Values estimated by a neural network for known or invented materials

SrF2(110) (Fm-3m)/NdCd(100) (Pm-3m) by ML-r2SCAN+rVV10 → shortest distance across the interface 2.42 angstrom
Fm-3m Co(110) on I4/mmm Sr2TiO4(001) by ML-r2SCAN+rVV10 → shortest distance across the interface 1.96 angstrom
W2C(010) (Pbcn)/BaO2(001) (I4/mmm) by ML-r2SCAN+rVV10 → shortest distance across the interface 1.82 angstrom
MnAl(001) (P4/mmm)/AlInP2(100) (P-4m2) [zincblende (110)] by ML-r2SCAN+rVV10 → shortest distance across the interface 2.36 angstrom
HgI2(001) (P42/nmc)/BiGaO3(010) (Pcca) by ML-r2SCAN+rVV10 → shortest distance across the interface 3.35 angstrom
BiOF(001) (P4/nmm)/Ru(10-10) (P63/mmc) by ML-r2SCAN+rVV10 → shortest distance across the interface 2.16 angstrom
Pmmn Cu3Sn(001) on I4/mmm VNi3(001) by ML-r2SCAN+rVV10 → shortest distance across the interface 2.42 angstrom
AgCl(111) (Fm-3m)/LaCuO2(01-12) (R-3m) by ML-r2SCAN+rVV10 → shortest distance across the interface 2.22 angstrom
WSi2(110) (I4/mmm)/YPo(100) (Fm-3m) by ML-r2SCAN+rVV10 → shortest distance across the interface 2.76 angstrom
NdOCl(001) (P4/nmm)/Ge(110) (Fd-3m), lattice match 2 by ML-r2SCAN+rVV10 → shortest distance across the interface 3.19 angstrom
Cr3C2(001) (Pnma)/HfMo2(111) (Fd-3m) by ML-r2SCAN+rVV10 → shortest distance across the interface 2.36 angstrom
Gd2BiO2(001) (I4/mmm)/K(111) (Im-3m) by ML-r2SCAN+rVV10 → shortest distance across the interface 3.42 angstrom
WSe2(0001) (P63/mmc)/Ba2HfS4(001) (I4/mmm) by ML-r2SCAN+rVV10 → shortest distance across the interface 3.41 angstrom
TiC(100) (Fm-3m)/CoGe(001) (C2/m) by ML-r2SCAN+rVV10 → shortest distance across the interface 1.87 angstrom
Li3TaO4(001) (C2/c)/Sb2Te3(0001) (R-3m) by ML-r2SCAN+rVV10 → shortest distance across the interface 3.09 angstrom
MgF2(100) (P42/mnm)/SrF2(111) (Fm-3m) by ML-r2SCAN+rVV10 → shortest distance across the interface 1.96 angstrom